Surrogate-model predictions

With ML-estimated HSE, we obtain for a zirconium-on-gallium substitution next to the gallium self-interstitial (Zr<sub>Ga</sub>–Ga<sub>i</sub>) in wurtzite GaN (P6<sub>3</sub>mc) (remark: shallow levels aren't counted) an E<sub>c</sub> − ε(4+/2+) of 1.68 eV. With ML-predicted HSE, we obtain for Be on Si's site next to interstitial H in ZrSiO4 (I41/amd) (remark: shallow levels aren't counted) an E<sub>c</sub> − ε(-/3-) of 0.47 eV. With ML-estimated HSE, we obtain for a rhenium-on-zirconium substitution next to interstitial nickel (Re<sub>Zr</sub>–Ni<sub>i</sub>) in baddeleyite (ZrO<sub>2</sub>) (remark: shallow levels aren't counted) an E<sub>c</sub> − ε(+/0) of 1.56 eV.